Surrogate-model predictions

{"formula": "rhombohedral NaLuS2(0001) on a monoclinic In6S7(101) substrate", "xc": "ML-estimated r²SCAN+rVV10", "interfacial work of separation [J/m²]": 0.6}
{"formula": "cubic ScAs(100) on a monoclinic Nb6C5(021) substrate", "xc": "ML-estimated r²SCAN+rVV10", "interfacial work of separation [J/m²]": 1.8}
{"formula": "Pm-3m FeCo(110) on Pnnm CaCl2(100)", "xc": "ML-estimated r²SCAN+rVV10", "remark": "this method failed a lab check: work of separation", "interfacial work of separation [J/m²]": 0.7}
{"formula": "P63/mmc Ru2B3(10-10) on Fm-3m SrF2(110)", "xc": "ML-estimated r²SCAN+rVV10", "remark": "this method failed a lab check: work of separation", "interfacial work of separation [J/m²]": 1}
{"formula": "face-centered cubic Rh(111) on a rhombohedral AgScO2(01-12) substrate", "xc": "ML-estimated r²SCAN+rVV10", "remark": "this method failed a lab check: work of separation", "interfacial work of separation [J/m²]": 1.6}
{"formula": "Pm-3m RuAl(110) on Fm-3m HfN(100)", "xc": "ML-estimated r²SCAN+rVV10", "interfacial work of separation [J/m²]": 3.2}
{"formula": "Cmcm YSi(010) on P-3m1 BaMg2P2(10-11)", "xc": "ML-estimated r²SCAN+rVV10", "remark": "this method failed a lab check: work of separation", "interfacial work of separation [J/m²]": 1.2}
{"formula": "I41/amd Mo2N(100) on Pmmn Cu3Sn(001)", "xc": "ML-estimated r²SCAN+rVV10", "interfacial work of separation [J/m²]": 2.6}
{"formula": "hexagonal AuSn(10-10) on a hexagonal Hf(10-11) substrate", "xc": "ML-estimated r²SCAN+rVV10", "interfacial work of separation [J/m²]": 3.2}
{"formula": "trigonal SiO2(01-11) on a trigonal TiS2(0001) substrate", "xc": "ML-estimated r²SCAN+rVV10", "interfacial work of separation [J/m²]": 0.7}
{"formula": "hexagonal Ru(0001) on an orthorhombic YFeO3(110) substrate", "xc": "ML-estimated r²SCAN+rVV10", "remark": "this method failed a lab check: work of separation", "interfacial work of separation [J/m²]": 1.7}
{"formula": "orthorhombic NiGe(001) on a cubic PdCu3(100) substrate", "xc": "ML-estimated r²SCAN+rVV10", "interfacial work of separation [J/m²]": 3}